Estimates, from a fitted model

For each compound: ML-estimated volume per atom [Å³ per atom]; ML-estimated melting point [K]
ScSr, 38.1, 1159
PrNaS2O8, 12.79, 1134
V2BaK4O8, 17.15, 1445
Ru2Mn2RbN4Cl2O24, 15.63, 568
Dy2Ti3Ge4, 18.64, 2009
TiBa6H8O4 [C2/c], 17.82, 1204
SmCsSiSe4, 30.7, 1306
La4BaSb2S10, 25.0, 1489
Na3HSO4, 12.26, 912
NiPH3CO4 [Pna21], 9.90, 824
Tb3Co14Rb2O14, 12.45, 1581
Pr3YBr3, 31.1, 1325
Ti0.981Y0.019O2, 10.80, 2021
B9Ce2Ge2Ru, 11.27, 2184
KDyW2O8, 13.19, 1584
Cs2Ag3Hg4S3I7, 35.0, 715